Machine-learning estimates for materials that may not exist

[ML-r²SCAN+rVV10 with HSE06 band edges] GeF2 (101)/GaPO4 (0001) heterostructure: valence band lineup (GeF2 measured from GaPO4) = 1.76 eV
[ML-r²SCAN+rVV10] La3AlS6 (space group Im-3): K0 = 65 GPa
[ML-r²SCAN] SrGaSi4O3N5 (space group Cmc2_1): εs = 12.3
[ML-r²SCAN] LiMn2S4 (space group C2/m), (Li_Mn + Mn_Li) defect complex, charge: 0: E_f (close antisite pair) = 0.47 eV
[ML-r²SCAN+rVV10] Sc4SnS2 (space group R-3m): G = 39.6 GPa
[ML-r²SCAN+rVV10 with HSE06 band edges] Pm-3m Fe4N(110) on Fm-3m Mg2Si(111) (remark: this method failed a lab check): Schottky barrier to the conduction band = 0.04 eV
[ML-r²SCAN] HfIrPt2 (space group P4/mmm), (113) surface: E_surf = 2.56 J/m2
[ML-r²SCAN+rVV10] Al2Te2O (space group Imm2), (100) surface, from the bulk band edges: IP = 6.02 eV
[ML-r²SCAN] HfZn2CuAg (space group P3m1): estimated VBM–CBM gap = 0.00 eV
[ML-r²SCAN+rVV10] KTlIn2Se4 (space group I422) (remark: without LO-TO splitting): top zone-centre optical mode = 237 cm^-1
[ML-r²SCAN+rVV10 with HSE06 band edges] Tm2O2S (01-11)/GaP (110) heterostructure (remark: 4f levels left out): valence band lineup (Tm2O2S measured from GaP) = -1.37 eV
[ML-r²SCAN] LaHfNb2Sb3O13 (space group Pna21): εs = 43.1
[ML-r²SCAN+U and HSE06] Mn2Al3B3MoO13 (space group Aea2): clamped-ion dielectric permittivity ε(∞) = 3.38
[ML-r²SCAN+rVV10] a-Al0.36Hf0.33W0.19Ti0.12Ox (remark: a learned potential made the glass): density (d) = 6.16 g/cm³
[ML-r²SCAN] amorphous Si80Ta20 oxynitride with 24% N (remark: a learned potential made the glass): energy of formation per atom = -2.37 eV/atom
[ML-r²SCAN+rVV10] CrTaTe4 (space group P2/m): G = 18.2 GPa
[ML-r²SCAN+rVV10] bilayer IrNbTe4 (remark: this method failed a lab check): work of adhesion (Wad) = 0.366 J/m2
[ML-r²SCAN+rVV10] KNO3 (11-20) on Sr3As4 (010) (remark: this method failed a lab check): ideal work of separation (W_sep) = 0.48 J/m2
[ML-r²SCAN+rVV10] AcBr3 (space group P6_3/m): K0 = 31.1 GPa
[ML-r²SCAN+rVV10] PbS2 (space group Pa-3), (100) surface: IP = 4.52 eV
[ML-r²SCAN+rVV10] CsNaLiBr3 (space group Cmcm): effective mass of electrons = 0.37 mₑ
[ML-r²SCAN] a-Ge0.59Al0.41Ox (remark: a learned potential made the glass): estimated Eg including tail states = 3.64 eV
[ML-r²SCAN] Mo3W deposited on HfO2 (remark: a learned potential made the glass; this method failed a lab check): eWF = 3.83 eV
[ML-r²SCAN+rVV10 with HSE06 band edges] V2C (010)/Cu3TaSe4 (110) interface (remark: this method failed a lab check): Schottky barrier to the conduction band = 0.92 eV
[ML-r²SCAN+U] kagome-staircase Co3V2O8, T/K = 300: lattice thermal conductivity without isotope scattering = 8.0 W/m-K
[ML-r²SCAN] Nb5Al2Sb4Mo5 (space group P1), (110) surface: vacuum work function = 4.26 eV
[ML-r²SCAN+rVV10] I4/mcm Hf2Ge(101) on R-3m GeSb2Te4(0001) (remark: this method failed a lab check): ideal work of separation (W_sep) = 1.57 J/m2
[ML-r²SCAN+rVV10] Ca8Bi5I (space group P2_1/c): K0 = 32.1 GPa
[ML-r²SCAN+rVV10] a-Ga0.28Zn0.28Hf0.27In0.17Ox (remark: a learned potential made the glass): density (d) = 6.91 g/cm³
[ML-r²SCAN] ZnS (110) covered by Rh2Ge: interfacial energy γ = 1.22 J/m2
[ML-r²SCAN] Zn3Pd8 (space group C2/m), (Zn_Pd + Pd_Zn) defect complex, charge: 0: E_f (close antisite pair) = 0.21 eV
[ML-r²SCAN+rVV10] a-Hf0.68La0.21Zr0.11Ox (remark: a learned potential made the glass): ΔE_form = -3.76 eV/atom